glassy La₀.₆₇Si₀.₃₃O₁.₆₇
functional: ML-DFT-r2SCAN
remark: a learned potential made the glass
DC dielectric constant: 18.3

CsGa4Si2As2 in P4/mmm, (001) surface
functional: ML-DFT-r2SCAN
surface formation energy: 0.33 J m-2

Hf₃NbZn₄ in P4/mmm
functional: ML-DFT-PBEsol
B_0: 133 GPa

interface of β-Al₁.₂₅In₀.₅Ga₀.₂₅O₃ with β-(AlₓGa₁₋ₓ)₂O₃ (x = 0.75) grown on β-Al₀.₇₅Ga₁.₂₅O₃(001)
functional: an ML model of a dielectric-dependent hybrid + spin-orbit coupling
remark: this method failed a lab check
ΔE_v (first layer relative to the second layer): 0.32 eV

interface of silicon with Si₁₋ₓGeₓ (x = 0.9375) grown on Ge(110)
functional: ML-HSE06 + spin-orbit coupling
remark: this method failed a lab check
ΔE_v (first layer relative to the second layer): -0.53 eV

SnClF in Pna21
functional: ML-DFT-r2SCAN
static dielectric constant κ: 24.4

BiCa₂IrN in P4/mmm, V(N)⁰ center, N-rich
functional: ML-DFT-r2SCAN
formation energy: 2.46 eV

Ti5HfC3 in C2/m, (132) surface
functional: ML-DFT-r2SCAN
work function Φ: 3.73 eV

amorphous Ge12Se80S8
functional: ML-r²SCAN with HSE06's shift
remark: a learned potential made the glass; this method failed a lab check
estimated Tauc gap energy E_T: 1.64 eV

interface between tungsten(110) and potassium magnesium fluoride (110)
functional: ML-r²SCAN+rVV10
remark: this method failed a lab check
interfacial cleavage energy: 0.77 J m-2

chalcanthite (CuSO₄·5H₂O)
functional: ML-r²SCAN+U
B_0: 32.8 GPa

CaSiP3 in P21/c, P vacancy
functional: ML-DFT-HSE06
remark: further charges may be stable
(+/0) charge transition level above the VBM: 1.13 eV

Ir₃O₉Sr₂ in I23, oxygen vacancy hopping, path: the easiest
functional: ML-r²SCAN on a learned potential's paths
migration barrier E_m: 1.15 eV

PdW gate on alumina
functional: ML-DFT-r2SCAN
remark: a learned potential made the glass
W_sep (unrelaxed): 1.24 J m-2

AuGe in Pm-3m, gold vacancy hopping, path: the easiest
functional: ML-r²SCAN on a learned potential's paths
migration barrier E_m: 0.26 eV

Al₂Ca₂GaSrTa in C2/m
functional: ML-DFT-r2SCAN
estimated band gap: 0.00 eV

Ba₂CaO₆Te in Fm-3m
functional: ML-DFT-HSE06
high-frequency dielectric constant: 3.53

Hf₂O₆Pb in Pbcn
functional: ML-DFT-HSE06
remark: without LO-TO splitting
highest Γ-point phonon frequency: 755 cm⁻¹

tin diselenide monolayer in contact with cadmium(0001)
functional: ML-r²SCAN+rVV10 with HSE06 band edges
remark: this method failed a lab check
n-SBH: 0.02 eV

Co₂GePb₃S₆(110) slab in Pmc2₁
functional: ML-r²SCAN+rVV10
valence band maximum below the vacuum level: 4.70 eV

interface between aluminum(001) and calcium molybdate (112)
functional: ML-r²SCAN+rVV10
remark: this method failed a lab check
interfacial cleavage energy: 0.85 J m-2

ErS on 4H-SiC(0001)
functional: ML-r²SCAN with HSE06 band edges
remark: this method failed a lab check; 4f levels left out
n-SBH: 1.43 eV

MnO₆SiZn₂ in P2₁
functional: ML-r²SCAN+U and HSE06
static dielectric constant κ: 12.4

AgBMg₂S₄(11-1) slab in Cm
functional: ML-r²SCAN+rVV10
surface formation energy: 0.55 J m-2

6H-SiC(000-1) covered by vanadium phosphide
functional: ML-DFT-r2SCAN
interfacial energy: 1.65 J m-2

Bi impurity in Cu at T = 550 K
functional: ML-DFT-r2SCAN
grain-boundary segregation free energy ΔG_seg: -1.04 eV

BiLuO3/PbZrO3 on Ba0.5Pb0.5ZrO3(001)
functional: an ML model of a dielectric-dependent hybrid + spin-orbit coupling
remark: this method failed a lab check
ΔE_v (first layer relative to the second layer): 0.08 eV

K₃Se₆Sn₂U in C2/m, Hᵢ center
functional: an ML model of the study of a defect (r²SCAN, against HSE06's band edges)
remark: further charges may be stable
mid-gap defect formation energy in the most favourable chemical-potential limit: 1.29 eV

glassy hafnium zirconium oxynitride (Zr/(Hf+Zr) = 0.24, N/(N+O) = 0.39)
functional: ML-r²SCAN+rVV10
remark: a learned potential made the glass
E-modulus: 161 GPa

GeN₃Ti₄(10-12) slab in P6₃/mmc
functional: ML-r²SCAN+rVV10
surface formation energy: 2.18 J m-2

amorphous Sb9Ge18Si7Se66
functional: ML-r²SCAN+D3
remark: a learned potential made the glass
estimated band gap excluding tail states: 1.82 eV

K₂O₁₂Ta₃U in R-3m
functional: ML-DFT-r2SCAN
hole effective mass: 2.48 mₑ